Estimates from a network trained on simulations for known or invented materials (not first-principles results)

Within ML-r²SCAN+rVV10, Ir(111)/orthorhombic perovskite-type YAlO3(001) (remark: this method failed a lab check) is found to have a work of separation of 1.62 J/m². The (20-21) surface plane of YMgSi (P63/mmc) was studied in ML-DFT-r2SCAN, where its work function equals 3.48 eV. Within ML-r²SCAN+rVV10, Ge12H26I2N2O4Sr (P-1) is found to have a hole mass of 4.3 m_e. TiMoF6 (C2/m) was studied in ML-r²SCAN+U (remark: without LO-TO splitting), where its top optical phonon equals 604 cm⁻¹. Sb_Sn in SnTe (Pnma) was studied in ML-r²SCAN+rVV10 with HSE06 band edges (remark: further charges may be stable), where its transition level above valence band (+1/0) equals 0.45 eV. Within ML-DFT-r2SCAN, glassy Mg0.6Ge0.4O1.071N0.219 (remark: a learned potential made the glass) is found to have an estimated gap with tail states of 2.89 eV. Within ML-DFT-r2SCAN, the (100) surface plane of zinc blende Sn0.5Si0.5 is found to have an adsorption energy of HCOO by r2SCAN of -2.13 eV. The (0001) surface of KFePo4Te3Se (P31m) was studied in ML-r²SCAN+rVV10, where its surface energy equals 0.25 J/m². Within ML-r²SCAN+rVV10, TiAl(101)/Ti-terminated 211 MAX-type Ti2AlN(0001) (remark: this method failed a lab check) is found to have a work of separation of 4.39 J/m². Within ML-HSE06 + spin-orbit coupling, In0.4375Ga0.5625As0.9375Sb0.0625/AlAs0.875Sb0.125 on InP(001) (remark: this method failed a lab check) is found to have a hole barrier from the first layer into the second of 0.34 eV. Within ML-DFT-r2SCAN, ordered K0.5Na1.5BaS2O8 (C2/c) (remark: without LO-TO splitting) is found to have a top optical phonon of 1199 cm⁻¹. Within ML-DD-RSH-CAM, Li_Zn in ordered ZnGeAs0.5P1.5 (C2) (remark: further charges may be stable) is found to have a transition level above valence band (0/-1) of 0.00 eV. Within ML-r²SCAN+rVV10 with HSE06 band edges, Pt(001)/spinel-type MgAl2O4(001) is found to have an electron barrier of 3.98 eV. TaNiGa (P63/mmc) was studied in ML-DFT-r2SCAN, where its energy of formation equals -0.33 eV per atom. Within ML-DFT-r2SCAN, ordered Hf0.5Zr0.5RhSb (P-4m2) is found to have a static permittivity of 21.2. Within ML-DFT-r2SCAN, the Si(110)/YPb3 interface, with segregated B is found to have an interface energy of 0.61 J/m². Sb_Ge in ordered ZnGe0.5Si0.5P2 (I-4) was studied in ML-r²SCAN with HSE06 band edges (remark: further charges may be stable), where its transition level above valence band (+1/0) equals 1.56 eV. Interstitial Cl in La2O3 (Ia-3) (in the growth that favours it most) was studied in ML-r²SCAN with HSE06 band edges (remark: further charges may be stable), where its formation energy with Fermi level in mid gap equals 1.67 eV. CaCu3(Nb2O7)2 (Cc) was studied in ML-DFT-HSE06, where its estimated band gap equals 3.36 eV. Within ML-HSE06 + spin-orbit coupling, MgS0.3125Se0.6875/In0.75Al0.25As on InP(110) (remark: this method failed a lab check) is found to have an electron barrier from the first layer into the second of -0.73 eV. ordered Cs0.5Rb0.5LaH8N4 (Cc) was studied in ML-DFT-r2SCAN, where its mean electron mass equals 0.59 electron masses. Within ML-PBEsol + spin-orbit coupling, Sc2SbTe (P63/mmc) is found to have a resistivity at 300 K of 29.0 μΩ cm. Within ML-r²SCAN with hybrid band edges, after melting in r²SCAN, Ge covered by a-HfO2 (remark: this method failed a lab check) is found to have an electron barrier of 2.69 eV. Within ML-DFT-r2SCAN, Al6Ga5Co7Sn7Rh14 (P4mm) is found to have a plasma energy in r2SCAN of 3.15 eV. Within ML-r²SCAN+U, CoYF5 (P21/c) is found to have a bulk modulus of 77 GPa. Within ML-DFT-r2SCAN, CaAuGaO4 (R3m) (at 300 K) is found to have an isotopically pure lattice thermal conductivity of 11.9 W/(m K). RuSiO4 (I-4) was studied in ML-DFT-r2SCAN, where its energy of formation equals -1.87 eV per atom. Within an ML model of the study of adsorption in HSE06+D4 (starting from r²SCAN's structures), the (11-20) surface of Bi3AsTe6 (R3m) is found to have an adsorption energy of N by HSE06+D4 of 1.79 eV. Within ML-r²SCAN+rVV10, glassy Al64N12H24 (2.014 g/cm3) (remark: a learned potential made the glass) is found to have a formation energy of -0.23 eV/atom. Sb_Sn in SrCaSn (Pnma) was studied in ML-r²SCAN with HSE06 band edges (remark: further charges may be stable), where its transition level above valence band (+1/0) equals 0.67 eV. H_i in ordered Cd0.75Zn0.25Te (I-42m) was studied in an ML model of the study of a defect (r²SCAN+rVV10, against HSE06's band edges) (remark: further charges may be stable), where its defect's formation energy in mid-gap, under the growth that favours it equals 2.02 eV. BaHf3TiC5 (P4/mmm) was studied in ML-DFT-r2SCAN, where its bulk modulus equals 156 GPa.